crystal  space group  case  theory  result
palladium manganese chromium silicide (PdMnCrSi)  F-43m, no. 216  -  ML-DFT (r2SCAN)  vibrational free energy F_vib at T = 200 K 17 meV/atom
NaSr2SbTe  P4/nmm, no. 129  -  ML-r2SCAN+rVV10  atomisation energy per atom 3.5 eV atom⁻¹
tantalum hafnium iron boride (TaHfFe2B4)  Pmm2, no. 25  -  ML-DFT (r2SCAN)  colour parameter L* 76
francium thallium sulfide (FrTlS)  Pnma, no. 62  -  ML-r2SCAN with spin–orbit coupling  conduction band spin-splitting energy 0 meV
YPt4Sn3 intermetallic  Pm, no. 6  -  ML-DFT (r2SCAN)  Im ε_inter at ħω = 0.5 eV 54
rubidium copper plutonium oxide (Rb2CuPuO6)  Fm-3m, no. 225  for T = 300 K  ML-DFT (r2SCAN)  median heat-carrier MFP 16 nm
AgGaGeTe4  I-4  -  ML-r2SCAN+rVV10  elastic stiffness C13 28 GPa
HAg6Si2  P-62m, no. 189  -  ML-DFT (r2SCAN)  reflectivity for light of wavelength 550 nm 59 %
TaNbRhMn intermetallic  P4mm, no. 99  -  ML-DFT (r2SCAN)  optical absorption per unit volume of a small spherical particle in water between 400 and 700 nm 12 μm²/μm³
Y2Ni4IrGa3  P-4m2  -  ML-DFT (r2SCAN)  localised surface plasmon Q factor (−ε_1/ε_2) for 633 nm light 0.4
Fe3CoIr2 intermetallic  Cmmm, no. 65  -  ML-DFT (r2SCAN)  ρ_0λ product 14 ×10⁻¹⁶ Ω m²
Cu2GeS2Se  Cmc21, no. 36  -  ML-DFT (r2SCAN)  vibrational part of the static dielectric constant 2.0
CaDyLiTe2Se  P-1, no. 2  -  ML-r2SCAN+rVV10 and r2SCAN  h⁺ polaron eff. mass 0.6 m₀
AgAlSSe  Cc, no. 9  -  ML-r2SCAN and r2SCAN+rVV10  highest polar LO phonon frequency 476 cm⁻¹
PdSiS  Pca21, no. 29  for T = 300 K  ML-DFT (r2SCAN)  lattice heat conductivity 24 W m⁻¹ K⁻¹
Mg2Al2Te2Se3  P-3m1, no. 164  -  ML-r2SCAN+rVV10  vibrational free energy F_vib at T = 1000 K -404 meV/atom